# ML estimates for possibly hypothetical materials (not calculations)

Th3Zr3Au2N10 (#130) by ML-r2SCANh (remark: without LO-TO splitting) -> highest Γ-point phonon frequency 772 cm-1
Y6WO12 (#148), point defect Vac_O^{0}, in the oxygen-rich limit by ML-r²SCAN -> formation energy 6.15 eV
Co2P5O15 (#13) by ML-r2SCAN+U -> bulk elastic modulus 44.5 GPa
rhodium(111) bonded to titanium monoboride (101) by ML-r2SCAN+rVV10 (remark: this method failed a lab check) -> ideal work of separation 4.97 J/m²
amorphous Ge0.19As0.24Te0.13Se0.44 by ML-r2SCAN+rVV10 (remark: a learned potential made the glass) -> density 4.55 g/cm^3
Zr20Si5Sn6Ge9 (#63) by ML-r²SCAN -> ΔHf -0.81 eV atom⁻¹
(CS2)(S12) (#166) by ML-r2SCAN+rVV10 -> hole effective mass 3.15 m_e
Mg2In6Sn2AsP9 (#3), temperature: 300 by ML-r2SCAN+rVV10 -> isotopically pure average lattice thermal conductivity at 300 K (r2SCAN, BTE) 22.9 W/(m·K)
LiScAuAl (#216) by an ML model of an optimally tuned hybrid with spin-orbit coupling -> predicted VBM–CBM gap 0.65 eV
Ca2Rh2Zn(11-2) surface (#15) by ML-r²SCAN -> WF 3.32 eV
Sc5Bi6Sn (#65) by ML-r²SCAN -> plasma frequency ωp 3.27 eV
CaRu2O5 (Pnma) by ML-HSE06 -> ion-clamped dielectric constant 7.12
PtAu2Sb6 (#162) by ML-HSE06 -> predicted VBM–CBM gap 0.00 eV
Fr2NaSbF6 (#225) by ML-r²SCAN -> ΔHf -2.79 eV atom⁻¹
Tl3VO4(411) surface (#44) by ML-r2SCAN+rVV10 -> E_surf 0.39 J/m²
TiPt3 on Si(110), with segregated W by ML-r2SCAN with HSE06 band edges (remark: this method failed a lab check) -> n-type barrier height 0.64 eV
BaBi2O6 (P-31m) by ML-r2SCAN+rVV10 (remark: without LO-TO splitting) -> highest Γ-point phonon frequency 579 cm-1
sodium niobate/strontium titanate interface on NaNbO3(001) by an ML model of a dielectric-dependent hybrid + spin-orbit coupling (remark: this method failed a lab check) -> ΔEv (NaNbO3 relative to SrTiO3) -0.43 eV
ordered Mg0.75Cd0.25S (#215) by ML-r²SCAN -> static k value 6.8
antimony(0001) bonded to Zr-terminated strontium zirconate (010) by ML-r2SCAN+rVV10 with HSE06 band edges -> n-type barrier height 2.88 eV
MnI2 bilayer by ML-r2SCAN+rVV10 (remark: this method failed a lab check) -> W_sep 0.198 J/m²
amorphous Nb0.64Hf0.36O2.32 by ML-r2SCAN with HSE06's shift (remark: a learned potential made the glass; this method failed a lab check) -> predicted Tauc band gap 4.26 eV
a-Hf0.9Ti0.1O2/Si3Ge heterojunction by ML-r2SCAN with hybrid band edges (remark: a learned potential made the glass; this method failed a lab check) -> electron tunneling barrier 1.44 eV
titanium nitride deposited on a-ZrO2 by ML-r²SCAN (remark: a learned potential made the glass; this method failed a lab check) -> effective work function (EWF) 3.64 eV